| Compound | Space group | Functional | Remark | Result |
|---|---|---|---|---|
| HLaO4SeY2 | R-3m | ML-r²SCAN+rVV10 | - | hole effective mass mh* 1.3 m_e |
| junction between LaAl0.75Sc0.25O3 and CaSnO3, coherently strained to (001)-oriented PbTiO3 | - | an ML model of a dielectric-dependent hybrid with spin–orbit coupling | this method failed a lab check | valence band lineup (LaAl0.75Sc0.25O3 measured from CaSnO3) 0.8 eV |
| amorphous Hf64C8O5H23 (ρ = 1.943 g/cm³) | - | ML-DFT (r2SCAN) | a learned potential made the glass | εs 16 |
| monolayer α-In2Se3 (tetrahedral In down) on Ti2CCl2 | - | ML-r²SCAN+rVV10 with HSE06 band edges | this method failed a lab check | electron barrier height 0.7 eV |